hexagonal intermetallic Y<sub>5</sub>Ir<sub>13</sub> (space group P-6m2, No. 187), (10-10) facet by ML-r2SCAN -> E<sub>surf</sub> 2.08 J/m²